Approximate values: calculated results with some random noise added.

Density functional theory with approximate hybrid DFT (HSE06) puts the migration barrier (in all three dimensions) for Zr migration by the interstitial mechanism in LaAlO3 (R-3c, rhombohedral, charge +2, unpaired electrons: 2) (remark: In HSE06 the form with 0 unpaired electrons is 0.20 eV lower, and its own barrier is 2.22 eV) at 1.83 eV.
The approximate DFT (r2SCAN) functional places the migration barrier (in all three dimensions) for H(i) migration in zircon-type ZrSiO4 (I41/amd, charge state -1) at about 0.05 eV.
Approximate DFT (r2SCAN) puts the energy relative to the main interface site (in place of Si, in the sixth atomic layer of Si) for Ga incorporated on Ge or Si sites at the boundary between the Si0.75Ge0.25 layer and the underlying Si(001) (1.69·10¹⁴ at./cm²) (remark: the alloy is an ordered stand-in) at about 0.1 eV.
Going by approximate PBE0, the binding energy (positive if they attract) (Si_In(+1) + W_In(+3) → Si_In–W_In(+4)) for Si(In)–W(In) in bixbyite In2O3 should be about 0.07 eV.
Checked the approximate PBE0 transition level above valence band (-2/-3) for Si(N)–V(N) in β-Si3N4 (P63/m) and got about 5.80 eV.
Entry for Y0.5Bi0.5AlO3/BiAlO3 on BiAlO3(001) (remark: this method failed a lab check: barrier for electrons): approximate dielectric-dependent hybrid with spin–orbit coupling electron barrier from the first layer into the second = about -1.2 eV.
For the metastable transition level below conduction band (+1/0) of C on Ga's site next to interstitial H in wurtzite GaN (P63mc), approximate hybrid DFT (HSE06) yields about 0.54 eV.
For Al migration by the vacancy mechanism in Cu (Fm-3m, fcc, on Cu's site, paired with a vacancy of Cu), approximate DFT (r2SCAN) gives the migration barrier (in all three dimensions) as 0.53 eV.
